Task: estimate the ML-r²SCAN+U shifted to the HSE06 gap result for trigonal Ag₃As₂MnO₈ (space group P3̄m1, No. 164).
Answer: ordinary index no at 589 nm (E ⊥ c) 2.2